Surrogate-model predictions

{"compound": "cubic ScPd3 (110)/cubic SrTiO3 (110)", "method": "ML-r2SCAN+rVV10", "remark": "this method failed a lab check: work of separation", "work of separation [J/m²]": 1.91}
{"compound": "P63/mcm Ti5Si3(10-11) on P4/mbm Nb3B2(100)", "method": "ML-r2SCAN+rVV10", "work of separation [J/m²]": 4.21}
{"compound": "hexagonal Nb3Te4 (10-10)/tetragonal Zr3GeO8 (001)", "method": "ML-r2SCAN+rVV10", "remark": "this method failed a lab check: work of separation", "work of separation [J/m²]": 1.24}
{"compound": "hexagonal MoP (10-10)/orthorhombic GeF2 (011)", "method": "ML-r2SCAN+rVV10", "remark": "this method failed a lab check: work of separation", "work of separation [J/m²]": 0.37}
{"compound": "trigonal Ag2F (01-11)/cubic ScAl3 (110)", "method": "ML-r2SCAN+rVV10", "work of separation [J/m²]": 2.7}
{"compound": "rhombohedral PdCoO2 (0001)/rhombohedral KYS2 (10-14)", "method": "ML-r2SCAN+rVV10", "remark": "this method failed a lab check: work of separation", "work of separation [J/m²]": 1.89}
{"compound": "Pb(001) on PtCoO2(01−12) (delafossite structure)", "method": "ML-r2SCAN+rVV10", "remark": "this method has passed no lab check, and failed one on pairs that react", "work of separation [J/m²]": 1.34}
{"compound": "I41/amd ScVO4(100) on Fm-3m CoO(100)", "method": "ML-r2SCAN+rVV10", "work of separation [J/m²]": 0.79}
{"compound": "hexagonal Ti (10-11)/hexagonal Ta5N6 (0001)", "method": "ML-r2SCAN+rVV10", "work of separation [J/m²]": 5.37}
{"compound": "Pm-3m TmAu(110) on I-42d CuGaTe2(110)", "method": "ML-r2SCAN+rVV10", "remark": "this method failed a lab check: work of separation", "work of separation [J/m²]": 1.59}
{"compound": "P63/mmc Cr2AlC(0001) on Pm-3m ThRh3(111)", "method": "ML-r2SCAN+rVV10", "work of separation [J/m²]": 4.93}
{"compound": "orthorhombic WP2 (021)/cubic CoSi2 (111)", "method": "ML-r2SCAN+rVV10", "work of separation [J/m²]": 1.86}
{"compound": "P63/mcm Zr5Si3(10-11) on Pm-3m PaIr3(110)", "method": "ML-r2SCAN+rVV10", "work of separation [J/m²]": 5.02}
{"compound": "tetragonal CdSnAs2 (101)/cubic PbSe (110)", "method": "ML-r2SCAN+rVV10", "work of separation [J/m²]": 0.62}
{"compound": "tetragonal Hf5Te4 (110)/cubic ZrW2 (100)", "method": "ML-r2SCAN+rVV10", "work of separation [J/m²]": 2.44}
{"compound": "hexagonal Hf5Ge3 (10-10)/tetragonal Zr5Te4 (100)", "method": "ML-r2SCAN+rVV10", "work of separation [J/m²]": 1.73}